Crystal, Space group, System, Functional, Formation energy [eV]
TiHf₇Ba₈O₂₄, Pm-3m, "neutral Ba vacancy, Ba-rich", ML-r2SCAN+U, 9.5
MgGeN₂, Pna2₁, "neutral Ge vacancy, Ge-rich", ML-r²SCAN, 7.9
C17H15N3OS, P-1, "neutral C vacancy, C-rich", ML-r²SCAN, 0.2
SrZnNiP₂O₈, P-1, "neutral O vacancy, O-rich", ML-r2SCAN+U, 4.7
BeLu₂O₄, C2/m, "neutral Be vacancy, Be-rich", ML-r²SCAN, 7.4
NbCrCo₂, Fm-3m, "neutral Nb vacancy, Nb-rich", ML-r²SCAN, 3.0
Fe₂MnS₄, I-42m, "neutral S vacancy, S-rich", ML-r2SCAN+rVV10, 3.2
Zn2Ge3O8, C2/m, "neutral Ge vacancy, Ge-rich", ML-r²SCAN, 9.9
Sn5S2I6, C2/m, "neutral S vacancy, S-rich", ML-r2SCAN+rVV10, 2.4
Ta₂Ru₃Sr₅KO₁₈, R3, "neutral O vacancy, O-rich", ML-r²SCAN, 2.9
Sb₂ZrAsTe₄, I-4, "neutral Te vacancy, Te-rich", ML-HSE06, 1.0
SnZrHf₆N₄, C2/m, "neutral Zr vacancy, Zr-rich", ML-r²SCAN, 2.6
AuGa₄In₄Zr₈, Pm-3m, "neutral Ga vacancy, Ga-rich", ML-r²SCAN, 2.1
HfCdO₃, R-3, "neutral O vacancy, O-rich", ML-HSE06, 4.9
Ni₃MnHf₂, P6₃/mmc, "neutral Ni vacancy, Ni-rich", ML-r²SCAN, 2.4
Ru₂MoNb₅, I4/mmm, "neutral Ru vacancy, Ru-rich", ML-r²SCAN, 2.7